## Pt-terminated PtCoO2 (0001) (delafossite structure)–Pb (111) interface
ML-r²SCAN+rVV10 results
remark: this method failed a lab check
ideal work of separation: 3.52 J/m^2